Machine-learning estimates, not calculations

At the estimated r2SCAN+rVV10 level, the β-Co(110)/orthorhombic TiGe2(010) interface shows a W_sep of 3.57 J m⁻².

At the estimated r2SCAN+rVV10 level, the orthorhombic ZrGe2(021)/hexagonal Hf5Ge3(10-10) interface shows a W_sep of 3.18 J m⁻².

At the estimated r2SCAN+rVV10 level, F-43m AlAs(100) on Cmcm Sr2Ta2O7(010) shows a W_sep of 1.16 J m⁻².

At the estimated r2SCAN+rVV10 level, the TiO2(101) [I4_1/amd]/orthorhombic SnWO4(010) interface shows a W_sep of 0.37 J m⁻².